Machine-learning estimates for real and hypothetical materials (not calculations)

an ML model of the study of a defect (r2SCAN, against HSE06's band edges) run on Ba4Ti2IrO10 (Cmce), Nb on Ti's site (remark: further charges may be stable) finished: defect formation energy (DFE) with E_F at the center of the band gap, under defect-favoring growth conditions = 0.7 eV
an ML model of the study of a defect (r2SCAN, against HSE06's band edges, with one trapped carrier's self-interaction removed) run on magnesium boronitride (Mg3BN3) (P4/mmm), Li(Mg) (remark: further charges may be stable) finished: defect formation energy (DFE) with E_F at the center of the band gap, under defect-favoring growth conditions = 0.4 eV
ML-r2SCAN with HSE06 band edges run on triclinic CaGe2O5, Cr(Ge), at the defect's most favorable μ limit (remark: further charges may be stable) finished: formation energy (E_F = E_g/2) = 0.5 eV
ML-r2SCAN with HSE06 band edges run on Ag5YBa2S6 (C2/m), Ba(Ag), at the defect's most favorable μ limit (remark: further charges may be stable) finished: formation energy (E_F = E_g/2) = 1.9 eV
ML-r2SCAN with HSE06 band edges run on MgSi2B12 (Cmc21), Ti(B), at the defect's most favorable μ limit (remark: further charges may be stable) finished: formation energy (E_F = E_g/2) = 4.5 eV
ML-r2SCAN+rVV10 with HSE06 band edges run on Sr5SnTe6 (C2/m), Ni on Sn's site, in the growth that favours it most (remark: further charges may be stable) finished: formation energy (E_F = E_g/2) = 1.4 eV
an ML model of the study of a defect (r2SCAN+rVV10, against HSE06's band edges) run on In2CdSiAs4 (I-42m), Al(Si) (remark: further charges may be stable) finished: defect formation energy (DFE) with E_F at the center of the band gap, under defect-favoring growth conditions = 0.3 eV
an ML model of the study of a defect (r2SCAN, against HSE06's band edges, with one trapped carrier's self-interaction removed) run on MgZnSeS (P3m1), Al on Mg's site (remark: further charges may be stable) finished: defect formation energy (DFE) with E_F at the center of the band gap, under defect-favoring growth conditions = -0.6 eV
ML-r2SCAN+rVV10 with HSE06 band edges run on silver gallium diselenide (AgGaSe2) (I-42d), F(Se), at the defect's most favorable μ limit (remark: further charges may be stable) finished: formation energy (E_F = E_g/2) = 1.4 eV
ML-r2SCAN with HSE06 band edges run on BiLaBa2O6 (C2/m), K(Ba), at the defect's most favorable μ limit (remark: further charges may be stable) finished: formation energy (E_F = E_g/2) = 0.5 eV
ML-r2SCAN+rVV10 with HSE06 band edges run on Mg2BaSb2 (P-3m1), Ho(Ba), at the defect's most favorable μ limit (remark: further charges may be stable) finished: formation energy (E_F = E_g/2) = 0.4 eV
an ML model of the study of a defect (r2SCAN, against HSE06's band edges) run on AlInCu2SeS3 (P1), Co(Al) (remark: further charges may be stable) finished: defect formation energy (DFE) with E_F at the center of the band gap, under defect-favoring growth conditions = 0.2 eV
an ML model of the study of a defect (r2SCAN, against HSE06's band edges) run on Ga3InP4 (I-42m), Mg on In's site (remark: further charges may be stable) finished: defect formation energy (DFE) with E_F at the center of the band gap, under defect-favoring growth conditions = 0.2 eV
ML-r2SCAN+rVV10 with HSE06 band edges run on NbRb2FrSeS3 (P-1), Fr(Nb), at the defect's most favorable μ limit (remark: further charges may be stable) finished: formation energy (E_F = E_g/2) = 2.6 eV
an ML model of the study of a defect (r2SCAN, against HSE06's band edges) run on carborundum (SiC) (P63mc), As(Si) (remark: further charges may be stable) finished: defect formation energy (DFE) with E_F at the center of the band gap, under defect-favoring growth conditions = 1.6 eV
ML-r2SCAN with HSE06 band edges run on LiZn2GaSe4 (I-42m), Zn on Li's site, in the growth that favours it most (remark: further charges may be stable) finished: formation energy (E_F = E_g/2) = -0.1 eV